Within ML-r2SCAN shifted to the HSE06 gap, CCrCs3S8 [Cm, #8] is found to have a Δn at 589 nm of 0.195.
Within ML-r2SCAN+U and HSE06, O4SeTm [I4122, #98] is found to have an integrated intensity of the strongest infrared absorption band of 1221 km/mol.